Surrogate-model predictions

Crystal; Space group; System; Functional; Remark; Result
wurtzite AlN; P63mc; nearest-neighbor pair of interstitial nitrogen and a nickel atom occupying an aluminum site; ML-predicted HSE06; shallow levels aren't counted; +1/0 ionization level above the VBM 1.29 eV
alpha-Al2O3; -; one As atom in place of a host Al atom paired with an interstitial Co atom at nearest-neighbour distance; surrogate HSE06; -; reaction energy gain for As_Al(-2) + Co_i(0) → As_Al–Co_i(-2) 1.77 eV
monoclinic HfO2; P21/c; complex of a vacant O site and interstitial Co at nearest-neighbour separation; ML-predicted HSE06; shallow levels aren't counted; +3/+2 ionization level above the VBM 3.25 eV
4H-SiC; -; Ti on the C site beside substitutional Be on the C sublattice; ML-predicted HSE06; -; energy gain upon Be_C(-2) + Ti_C(0) → Be_C–Ti_C(-2) 0.19 eV
anatase TiO2; I41/amd; Hf on Ti's site next to interstitial vanadium (V, which isn't a vacancy); surrogate hybrid DFT (HSE06); shallow levels aren't counted; charge-state transition level (+/0) referenced to the VBM 3.41 eV
Hf0.5Zr0.5O2 in hafnia's polar orthorhombic form, with Hf and Zr in alternate (001) planes; -; nearest-neighbor pair of a Na_i interstitial and substitutional Mg on the Hf sublattice; estimated HSE06; -; binding energy associated with Mg_Hf(-2) + Na_i(+1) → Mg_Hf–Na_i(-1) 0.97 eV
hexagonal GaN; -; F_N-S_N pair; ML-predicted HSE06; shallow levels aren't counted; +3/+1 ionization level above the VBM 1.94 eV
InGaZnO4; P2/m; Na_In-V_Zn complex, an ordered alloy; estimated HSE06; -; fixed-charge binding energy (q = -4) -1.31 eV
cubic In2O3; -; Mo in place of one In atom paired with a S_O substitution; ML-estimated HSE06; -; neutral binding energy 0.27 eV
zinc-blende GaAs; F-43m; Se atom occupying an As site next to W replacing a Ga atom; surrogate HSE06; -; binding energy (positive if they attract) (Fermi level at the conduction band's bottom) 0.75 eV
ZnO; P63mc; N_O bound to a nearest-neighbour O vacancy carrying total charge -1, wurtzite; ML-r2SCAN; -; migration barrier 2.77 eV
rutile GeO2; -; C on O's site next to Cl on O's site; estimated HSE06; shallow levels aren't counted; +5/+3 thermodynamic level below the CBM 2.68 eV
TaN; P-6m2; vacancy-mediated Ti_N (V_N partner), WC-type; estimated r2SCAN; -; migration energy 4.69 eV
bixbyite Y2O3; -; complex of a La_Y substitution and Sb at an Y site; ML-predicted HSE06; -; energy gain upon La_Y(0) + Sb_Y(-2) → La_Y–Sb_Y(-2) 0.21 eV
zinc-blende ZnS; F-43m; substitutional Si on the S site with substitutional Sn on the Zn site as its nearest neighbour; ML-predicted HSE06; shallow levels aren't counted; 0/-2 level relative to the VBM 2.94 eV
Si3N4; P63/m; migration of interstitial Cd, β-phase, charge +2; surrogate r2SCAN; -; migration barrier 0.05 eV
monoclinic Ga2O3; -; Ca_Ga-Sn_Ga pair; ML-HSE06; -; binding energy (positive if they attract) (Fermi level at mid-gap) 0.42 eV
diamond cubic Si; Fd-3m; single C atom replacing Si next to P substituting for Si; estimated HSE06; shallow levels aren't counted; +1/0 charge-state transition energy above the VBM 0.66 eV
rock-salt MgO; -; nearest-neighbour pair of the K_i defect and the F-on-O substitution; estimated HSE06; -; binding energy (positive if they attract) (F_O(+1) + K_i(+1) → F_O–K_i(+2)) -0.42 eV
SnO2; P42/mnm; interstitial Pd atoms [+1], rutile; surrogate HSE06; -; migration enthalpy 0.27 eV
C54 TiSi2; -; K on Ti moving with a neighbouring V_Ti; ML-r2SCAN; -; kinetic barrier to long-range diffusion 3.57 eV
bulk hexagonal BN; -; Ca_B-V_N complex; ML-HSE06; shallow levels aren't counted; E(+1/0) − E_VBM 1.28 eV
2H-WSe2; P63/mmc; Be_W-Sc_W complex; estimated HSE06; -; fixed-charge binding energy for Be_W(0) + Sc_W(-1) → Be_W–Sc_W(-1) 1.01 eV
zinc-blende GaSb; F-43m; F on Sb's site next to In on Ga's site; ML-estimated HSE06; shallow levels aren't counted; CBM-referenced depth of ε(+1/0) 0.56 eV